Surrogate-model predictions

surrogate r²SCAN+rVV10 predicts that Fd-3m Ge(110) on P63mc InN(11-20) has a work of separation of 1.8 J/m².

surrogate r²SCAN+rVV10 gives fluorite-type NiSi2 (111) deposited on monoclinic MgV2O6 (001) (remark: this method failed a lab check: work of separation) a work of separation of 0.95 J/m².

surrogate r²SCAN+rVV10 gives Li(110) on WO3(010) (monoclinic tungsten trioxide structure) (remark: this method failed a lab check: a work of adhesion's change between two substrates) a work of separation of 2.69 J/m².

surrogate r²SCAN+rVV10 gives NaTl-type LiGa (110) deposited on tetragonal CoPt (100) a work of separation of 3.34 J/m².

surrogate r²SCAN+rVV10 predicts that tetragonal YB4 (001) deposited on TiSi2 (010) [Cmcm] has a work of separation of 3.76 J/m².

surrogate r²SCAN+rVV10 predicts that P213 RuSi(100) on F-43m YPtSb(100) has a work of separation of 2.74 J/m².

surrogate r²SCAN+rVV10 gives C40 TaGe2 (10-10) deposited on cubic ZrRu (100) a work of separation of 4.17 J/m².

surrogate r²SCAN+rVV10 gives cubic CoSi2 (110) deposited on cubic V3Si (110) a work of separation of 4.56 J/m².